Surrogate-model predictions

{"formula": "tetragonal SrTiO3", "case": "Ba_Ti-Re_Ti pair", "xc": "ML-HSE06", "complex binding energy for total charge +3 [eV]": -0.01}
{"formula": "rhombohedral LaAlO3", "sg": "R-3c", "case": "B on Al's site next to Zn on Al's site", "xc": "surrogate HSE06", "binding energy (Fermi level at mid-gap) [eV]": 0.18}
{"formula": "α-Al2O3", "case": "In substituting for Al as a nearest neighbour of C substituting for Al", "xc": "ML-predicted HSE06", "reaction energy gain for C_Al(-3) + In_Al(-2) → C_Al–In_Al(-5) [eV]": 2.41}
{"formula": "zinc-blende GaAs", "case": "first-neighbour pair formed by interstitial Na and P substituting for As", "xc": "ML-estimated HSE06", "binding energy (positive if they attract) (Fermi level at the valence band's top) [eV]": -0.04}
{"formula": "diamond-cubic Ge", "sg": "Fd-3m", "case": "one Cr atom in an interstitial position immediately neighbouring C occupying one Ge site", "xc": "ML-HSE06", "binding energy, neutral complex from neutral partners [eV]": 0.4}
{"formula": "4H-SiC", "case": "phosphorus atom occupying a carbon site beside chromium on the silicon site", "xc": "estimated HSE06", "binding energy in the neutral charge state [eV]": 1.86}
{"formula": "3C-GaP", "case": "N on P's site next to interstitial Be", "xc": "ML-estimated HSE06", "neutral binding energy [eV]": 0.76}
{"formula": "wurtzite AlN", "sg": "P63mc", "case": "complex of a single Sc atom replacing Al and the P-on-Al substitution at nearest-neighbour separation", "xc": "surrogate HSE06", "binding energy (positive if they attract) (P_Al(-2) + Sc_Al(0) → P_Al–Sc_Al(-2)) [eV]": 0.64}
{"formula": "h-BN", "sg": "P63/mmc", "case": "Ba occupying one B site paired with Ti substituting for B at nearest-neighbour distance", "xc": "ML-estimated HSE06", "binding energy (positive if they attract) (Ba_B(-1) + Ti_B(+1) → Ba_B–Ti_B(0)) [eV]": 1.86}
{"formula": "rutile TiO2", "case": "Cr_i defect with the Ga_Ti substitutional defect as its nearest neighbour", "xc": "ML-estimated HSE06", "binding energy in the neutral charge state [eV]": 3.11}
{"formula": "2H-WSe2", "sg": "P63/mmc", "case": "Nb on W's site next to Nb on W's site", "xc": "surrogate HSE06", "neutral complex dissociation energy [eV]": -0.16}
{"formula": "rutile SnO2", "sg": "P42/mnm", "case": "Hf on Sn's site next to Sr on Sn's site", "xc": "estimated HSE06", "pair binding energy at total charge +1 [eV]": 0.61}
{"formula": "InGaZnO4", "sg": "P2/m", "case": "Ca_In-Mg_Ga complex, an ordered alloy", "xc": "ML-predicted HSE06", "binding energy (positive if they attract) (Ca_In(-1) + Mg_Ga(-1) → Ca_In–Mg_Ga(-2)) [eV]": -0.39}
{"formula": "bixbyite In2O3", "case": "Te on O's site next to Ti on In's site", "xc": "ML-estimated HSE06", "binding energy (positive if they attract) (Te_O(+4) + Ti_In(+1) → Te_O–Ti_In(+5)) [eV]": -0.46}
{"formula": "β-Ga2O3", "case": "Ca_Ga-Mg_Ga pair", "xc": "ML-estimated HSE06", "binding energy (positive if they attract) (between neutral defects) [eV]": 0.55}
{"formula": "Hf0.5Zr0.5O2 in hafnia's polar orthorhombic form, with Hf and Zr in alternate (001) planes", "case": "La in place of one Hf atom beside As in place of one Hf atom", "xc": "ML-estimated HSE06", "binding energy (Fermi level at the host's own trapped hole's level) [eV]": 0.42}
{"formula": "monoclinic ZrO2", "case": "Fe_Zr-Cl_i complex", "xc": "ML-HSE06", "Fermi-level-dependent binding energy at the conduction band's bottom [eV]": 0.21}
{"formula": "β-Si3N4", "case": "extra, interstitial O atom beside Ca replacing a Si atom", "xc": "ML-predicted HSE06", "pair binding energy (Ca_Si(-2) + O_i(-2) → Ca_Si–O_i(-4)) [eV]": -1.07}
{"formula": "monoclinic HfO2", "case": "Te_O-H_i complex", "xc": "ML-HSE06", "fixed-charge binding energy (q = +1) [eV]": 0.49}
{"formula": "zinc-blende InP", "case": "P on In's site next to Y on In's site", "xc": "ML-estimated HSE06", "charge-conserving binding energy for P_In(+2) + Y_In(0) → P_In–Y_In(+2) [eV]": 0.13}
{"formula": "c-Si", "case": "C substituting for Si as a nearest neighbour of an interstitial Mn atom", "xc": "surrogate HSE06", "Fermi-level-dependent binding energy at mid-gap [eV]": 0.07}
{"formula": "litharge-type SnO", "case": "Ta occupying one Sn site immediately neighbouring the H interstitial", "xc": "ML-estimated HSE06", "Fermi-level-dependent binding energy at the conduction band's bottom [eV]": -0.14}
{"formula": "quartz (SiO2)", "sg": "P3221", "case": "As on Si's site next to Sr on Si's site", "xc": "ML-HSE06", "pair binding energy at total charge -1 [eV]": 2.54}
{"formula": "hexagonal La2O3", "case": "nearest-neighbor pair of yttrium substituting for lanthanum and sodium on the lanthanum site", "xc": "estimated HSE06", "binding energy (positive if they attract) (between neutral defects) [eV]": 0.35}
{"formula": "zinc-blende CdTe", "case": "one I atom in place of a host Te atom immediately neighbouring substitutional I on the Te site", "xc": "ML-HSE06", "binding energy (positive if they attract) (between neutral defects) [eV]": -0.21}
{"formula": "wurtzite GaN", "case": "V_Ga defect and the Te_N substitutional defect side by side", "xc": "estimated HSE06", "binding energy in the neutral charge state [eV]": 5.98}
{"formula": "hafnon, HfSiO4", "case": "Sb on Si's site next to a vacancy of O", "xc": "estimated HSE06", "complex binding energy with E_F at the valence band's top [eV]": -0.43}
{"formula": "wurtzite ZnO", "case": "1NN complex of Ni at an interstitial site with substitutional N on the O site", "xc": "estimated HSE06", "binding energy (positive if they attract) (Fermi level at the valence band's top) [eV]": -0.98}
{"formula": "bixbyite Y2O3", "case": "1NN complex of N on the O sublattice with Na at a site normally held by Y", "xc": "ML-predicted HSE06", "binding energy of the pair in charge state +2 [eV]": 3.37}
{"formula": "sphalerite ZnTe", "case": "first-neighbour pair formed by N on the Te sublattice and F occupying one Te site", "xc": "ML-HSE06", "binding energy (positive if they attract) (F_Te(+1) + N_Te(-1) → F_Te–N_Te(0)) [eV]": 0.54}
{"formula": "diamond", "case": "N on C's site next to interstitial F", "xc": "ML-predicted HSE06", "binding energy (positive if they attract) (Fermi level at the conduction band's bottom) [eV]": 0.45}
{"formula": "fluorite CeO2", "case": "I_O-Fe_i complex", "xc": "ML-estimated HSE06", "binding energy of the complex formed via I_O(+1) + Fe_i(+4) → I_O–Fe_i(+5) [eV]": -0.15}